crystal & symmetry & theory & bulk modulus [GPa] \\
\hline
tetragonal Zr$_{2}$Pd$_{2}$GaSb & No. 122 & ML-r²SCAN & 130 \\
rhombohedral Tl$_{2}$Pd$_{3}$HfSe$_{6}$ & No. 166 & ML-r²SCAN & 35.5 \\